Learned estimates of DFT results for possibly hypothetical materials (not simulated directly)

ML-r2SCAN with HSE06 band edges run on Na2PdSe2 in Cmc21, Sn on Se's site, in the growth that favours it most (remark: further charges may be stable) finished: defect formation energy at mid-gap = 2.17 eV
ML-r2SCAN with HSE06 band edges run on zinc gallium oxide (ZnGa₂O₄) in Fd-3m, no. 227, native O interstitial (Oᵢ), defect formation energy minimized over growth conditions (remark: further charges may be stable) finished: defect formation energy at mid-gap = 3.62 eV
ML-r2SCAN with HSE06 band edges run on ThO2 in Pca21, Th vacancy, in the growth that favours it most (remark: further charges may be stable) finished: defect formation energy at mid-gap = 0.80 eV
ML-r2SCAN with HSE06 band edges run on La₂Ag₂O₂TeSe in P4mm, no. 99, F at the O position (F_O), defect formation energy minimized over growth conditions (remark: further charges may be stable) finished: defect formation energy at mid-gap = 0.54 eV
ML-r2SCAN with HSE06 band edges run on Cu₂Al₂SSe₃ in C2, no. 5, Cu antisite on the Al site (Cu_Al), defect formation energy minimized over growth conditions (remark: further charges may be stable) finished: defect formation energy at mid-gap = 0.06 eV
ML-r2SCAN with HSE06 band edges run on lanthanum indium oxide (LaInO₃) in Pnma, no. 62, Sb at the In position (Sb_In), defect formation energy minimized over growth conditions (remark: further charges may be stable) finished: defect formation energy at mid-gap = -0.71 eV
an ML model of the study of a defect (r2SCAN, against HSE06's band edges) run on Be₂SnSiAs₄ in I-4, no. 82, Sb at the Sn position (Sb_Sn) (remark: further charges may be stable) finished: defect formation energy E_f (E_F at midgap, most favorable chemical potentials) = 0.77 eV
ML-r2SCAN with HSE06 band edges run on Ba3Sc4O9 in R-3m, K on Ba's site, in the growth that favours it most (remark: further charges may be stable) finished: defect formation energy at mid-gap = -0.86 eV
ML-r2SCAN with HSE06 band edges run on corundum-type Mg₄Nb₂O₉, N at the O position (N_O), defect formation energy minimized over growth conditions (remark: further charges may be stable) finished: defect formation energy at mid-gap = 2.15 eV
ML-r2SCAN with HSE06 band edges run on Cd₅OS₄ in I-4m2, no. 119, Si at the O position (Si_O), defect formation energy minimized over growth conditions (remark: further charges may be stable) finished: defect formation energy at mid-gap = 2.78 eV
ML-r2SCAN with HSE06 band edges run on rubidium nickel oxide (Rb₂NiO₃) in Cmcm, no. 63, interstitial H atom (Hᵢ), defect formation energy minimized over growth conditions (remark: further charges may be stable) finished: defect formation energy at mid-gap = 0.43 eV
ML-r2SCAN with HSE06 band edges run on CsZn₂(BO₃)Cl₂ in R32, no. 155, O vacancy (V_O), defect formation energy minimized over growth conditions (remark: further charges may be stable) finished: defect formation energy at mid-gap = 1.90 eV
ML-r2SCAN with HSE06 band edges run on zinc phosphide (ZnP₂) in P2₁/c, no. 14, interstitial H atom (Hᵢ), defect formation energy minimized over growth conditions (remark: further charges may be stable) finished: defect formation energy at mid-gap = 1.74 eV
ML-r2SCAN with HSE06 band edges run on KCuCO3 in P21/c, K vacancy, in the growth that favours it most (remark: further charges may be stable) finished: defect formation energy at mid-gap = -0.45 eV
ML-r2SCAN with HSE06 band edges run on K5Rb3Mo4O16 in P1, K on Rb's site, in the growth that favours it most (remark: further charges may be stable) finished: defect formation energy at mid-gap = -0.10 eV
an ML model of the study of a defect (r2SCAN+rVV10, against HSE06's band edges) run on AgGaTeS in Cc, no. 9, Ir at the Ga position (Ir_Ga) (remark: further charges may be stable) finished: defect formation energy E_f (E_F at midgap, most favorable chemical potentials) = 2.39 eV
ML-r2SCAN with HSE06 band edges run on Be₂PN₃ in Cmc2₁, no. 36, Be vacancy (V_Be), defect formation energy minimized over growth conditions (remark: further charges may be stable) finished: defect formation energy at mid-gap = 2.31 eV
ML-r2SCAN+rVV10 with HSE06 band edges run on CaAgSbTe₃ in P2₁/m, no. 11, N at the Te position (N_Te), defect formation energy minimized over growth conditions (remark: further charges may be stable) finished: defect formation energy at mid-gap = 2.50 eV
an ML model of the study of a defect (r2SCAN+rVV10, against HSE06's band edges) run on InP in F-43m, Cd on In's site (remark: further charges may be stable) finished: defect formation energy E_f (E_F at midgap, most favorable chemical potentials) = 0.39 eV
ML-r2SCAN with HSE06 band edges run on zinc tin sulfide (Zn₂SnS₄) in Cmc2₁, no. 36, Zn vacancy (V_Zn), defect formation energy minimized over growth conditions (remark: further charges may be stable) finished: defect formation energy at mid-gap = 1.58 eV
an ML model of the study of a defect (r2SCAN, against HSE06's band edges) run on ZnAlAsSe in R3m, no. 160, interstitial Mg atom (Mgᵢ) (remark: further charges may be stable) finished: defect formation energy E_f (E_F at midgap, most favorable chemical potentials) = 2.02 eV
ML-r2SCAN with HSE06 band edges run on praseodymium uranium selenide (Pr₂USe₅) in Pnma, no. 62, Y at the Se position (Y_Se), defect formation energy minimized over growth conditions (remark: further charges may be stable) finished: defect formation energy at mid-gap = 2.72 eV
ML-r2SCAN with HSE06 band edges run on K4Ru(NO2)6 in R-3, interstitial O, in the growth that favours it most (remark: further charges may be stable) finished: defect formation energy at mid-gap = 1.96 eV
ML-r2SCAN+rVV10 with HSE06 band edges run on strontium sulfide (SrS) in Fm-3m, no. 225, Y at the Sr position (Y_Sr), defect formation energy minimized over growth conditions (remark: further charges may be stable) finished: defect formation energy at mid-gap = -1.14 eV